Surrogate-model predictions:

With ML-r2SCAN and r2SCAN+rVV10, we obtain for Tl6La3Se3ICl8 (space group P4/nmm, No. 129) a static dielectric constant of 17.2. Calculations on PaLaTe4 (space group R-3m, No. 166) with ML-r2SCAN and r2SCAN+rVV10 yield a static dielectric constant of 25.3. With ML-r2SCAN meta-GGA, we obtain for Fe3InSe6 (space group Cmc21, No. 36) a static dielectric constant of 13.7. Calculations on CsClO4 (space group P4/n, No. 85) with ML-PBE0 yield a static dielectric constant of 5.40.